Machine-learning estimates, not calculations

Formula; Functional; Remark; W_sep [J m⁻²]
NbRu(110) [P4/mmm]/WSe2(0001) [P63/mmc] stack; ML-predicted r²SCAN+rVV10; this method failed a lab check: work of separation; 1.2